# Surrogate-model predictions for real and hypothetical materials (not first-principles results)

[ML-r²SCAN, from the Fermi surface] InMg2Te in #63: average plasma frequency ωp = 3.90 eV
[ML-DFT (r2SCAN)] Ge2Hf3Zn2 in #54: plasma energy = 2.78 eV
[ML-DFT (r2SCAN)] AuNiZr4 in #97: plasma energy = 2.79 eV
[ML-r²SCAN+rVV10] Y7C3OI6 in #51: plasma energy = 1.82 eV
[ML-DFT (r2SCAN)] AlIn3Ga4Ca2 in #115: plasma energy = 4.39 eV
[ML-DFT (r2SCAN)] In3CuSi2 in #29: plasma energy = 4.96 eV
[ML-DFT (r2SCAN)] Ga5In2Ag in #187: plasma energy = 7.90 eV
[ML-DFT (r2SCAN)] Pb2CoY in P4/mmm: plasma energy = 3.69 eV
[ML-DFT (r2SCAN)] Rh5TiSc4 in #123: plasma energy = 3.98 eV
[ML-DFT (r2SCAN)] Y2Fe2Sb in P4/mbm: plasma energy = 2.65 eV
[ML-DFT (r2SCAN)] Bi2CuP3 in #12: plasma energy = 4.14 eV
[ML-DFT (r2SCAN)] Rh2Ca2O7 in #197: plasma energy = 0.92 eV